| compound | method | remark | work of adhesion Wad for rigid separation [J m-2] |
|---|---|---|---|
| PtSr/amorphous Al₂O₃ gate stack, with 2 interfacial O atoms per nm² | ML-r²SCAN | a learned potential made the glass | 2.20 |
| crystalline W3TiN4 on amorphous HfSiO4 | ML-r²SCAN | a learned potential made the glass | 0.93 |
| crystalline MnZrN₂/amorphous ZrO₂ gate stack, with 4.5 interfacial O atoms per nm² | ML-r²SCAN | a learned potential made the glass | 4.51 |
| ScLu/amorphous SiO₂ gate stack | ML-r²SCAN | a learned potential made the glass | 3.95 |
| crystalline TaNiN₂/amorphous Al₂O₃ gate stack, with 7 interfacial O atoms per nm² | ML-r²SCAN | a learned potential made the glass | 3.03 |
| NbTc/amorphous ZrO₂ gate stack | ML-r²SCAN | a learned potential made the glass | 3.13 |
| largely disordered CdZr/amorphous HfSiO₄ gate stack | ML-r²SCAN | a learned potential made the glass | 1.91 |
| crystalline Nb₃W/amorphous HfSiO₄ gate stack | ML-r²SCAN | a learned potential made the glass | 2.25 |
| largely disordered Mo₃Ca/amorphous SiO₂ gate stack | ML-r²SCAN | a learned potential made the glass | 3.17 |
| HfRe/amorphous SiO₂ gate stack | ML-r²SCAN | a learned potential made the glass | 2.88 |
| Zr3Si on amorphous ZrO2 | ML-r²SCAN | a learned potential made the glass | 3.77 |
| Fe₃Ca/amorphous Al₂O₃ gate stack | ML-r²SCAN | a learned potential made the glass | 2.20 |